Estimates, from a fitted model

Columns: ML-estimated highest phonon frequency [cm^-1]; ML-estimated bulk modulus [gigapascals]; ML-estimated formation enthalpy [eV/atom]; ML-estimated thermal conductivity [W m⁻¹ K⁻¹]
Sc$_2$Mo$_3$O$_9$, 791 170 -2.7 5.5
AgH$_2$N, 2891 25.1 0.08 2.1
CuZn$_2$SO$_6$, 1246 79 -1.6 2.6
Nb$_{0.26}$Cu$_2$As$_{1.74}$O$_7$, 987 57 -1.3 3.3
Cs$_{0.75}$Rb$_{0.25}$Tl$_{0.9}$Cl$_3$, 290 15.6 -1.5 0.43
Cs$_2$PtSi$_2$, 659 29.1 -0.39 1.3
Cs$_4$ZnP$_2$, 390 15.7 -0.52 0.70
Rb2RhC2, 1910 33.7 0.01 2.6
C$_6$Cl$_4$S$_2$, 1485 10.2 0.02 2.7
Cs2Ni(SeO3)2, 811 35.4 -1.4 1.3
Mg$_2$As$_{1.26}$P$_{0.74}$O$_7$, 1172 109 -2.5 4.0
NaMn$_2$IO$_6$, 785 61 -1.6 1.4
La$_2$MnNi$_{0.95}$Zn$_{0.05}$O$_6$Pb$_{0.1}$, 660 155 -2.8 2.7
K9Li3Nb4Se9O7, 849 21.6 -1.8 0.9
GdSBr, 293 36.2 -2.3 1.4
Rb6Zn6Pd3N10, 889 55 -0.13 3.7
Sr1.92Ba0.08Fe0.47Ni0.5Te0.94O6, 755 141 -2.3 2.5
CaAlGeH, 1210 49.5 -0.50 4.3
CsSn$_{0.9}$Cl$_{0.6}$Br$_{2.4}$, 124 16.6 -1.4 0.49
CrOCl$_4$, 876 9.8 -1.0 1.3
C$_2$CsPd, 2145 29.8 0.10 3.9
KFe(SeO$_4$)$_2$, 946 33.1 -1.2 2.8
TbMnCl3, 290 33.5 -2.0 1.0
Mg$_{0.95}$Sr$_{0.05}$SiN$_2$, 998 177 -1.4 12